Crystal  Space group  Method  Remark  Result
Sb8H4Cl12CuN6  P-1  ML-r2SCAN+rVV10  -  ΔEf -0.62 eV atom⁻¹
melt-quenched amorphous Si0.15As0.59Sb0.09Se0.17  -  ML-r2SCAN  a learned potential made the glass  low-frequency dielectric constant 14.5